Surrogate-model predictions

With ML-r²SCAN+rVV10, we obtain for Ti(0001) (P63/mmc) on an IrSi(011) (Pnma) substrate a work of separation of 4.69 J m⁻².
With ML-r²SCAN+rVV10, we obtain for Ta2GaC(0001) (P63/mmc) on a ZrTe3(10-1) (P21/m) substrate a work of separation of 2.76 J m⁻².
Calculations on Pm-3m YPt3(111) on Pm-3m ZrIr3(111) with ML-r²SCAN+rVV10 yield a work of separation of 4.61 J m⁻².
Calculations on Ge(111) (Fd-3m) on a HoN(100) (Fm-3m) substrate with ML-r²SCAN+rVV10 yield a work of separation of 1.28 J m⁻².
With ML-r²SCAN+rVV10, we obtain for YRh2(111) (Fd-3m) on a MoS2(0001) (R3m) substrate (remark: this method failed a lab check: work of separation) a work of separation of 1.89 J m⁻².
With ML-r²SCAN+rVV10, we obtain for NdS2(100) (P21/c) on a Ca3WO6(001) (P21/c) substrate a work of separation of 1.42 J m⁻².
With ML-r²SCAN+rVV10, we obtain for P-6m2 TaN(10-11) on I4/mcm AgAuF4(100) (remark: this method failed a lab check: work of separation) a work of separation of 5.17 J m⁻².
Calculations on Sr3P2O8(01-12) (R-3m) on a C(100) (Fd-3m) substrate with ML-r²SCAN+rVV10 yield a work of separation of 0.91 J m⁻².
Calculations on IrSi(011) (Pnma) on an InSe(0001) (P63/mmc) substrate with ML-r²SCAN+rVV10 (remark: this method failed a lab check: work of separation) yield a work of separation of 0.52 J m⁻².
With ML-r²SCAN+rVV10, we obtain for NiSb(10-11) (P63/mmc) on a KF(100) (Fm-3m) substrate (remark: this method failed a lab check: work of separation) a work of separation of 0.56 J m⁻².
With ML-r²SCAN+rVV10, we obtain for Ir2Si(001) (Pnma) on a ZrSiS(001) (P4/nmm) substrate a work of separation of 1.26 J m⁻².
With ML-r²SCAN+rVV10, we obtain for Li(110) on a monazite-type LaPO4(010) substrate (remark: this method failed a lab check: a work of adhesion's change between two substrates) a work of separation of 0.81 J m⁻².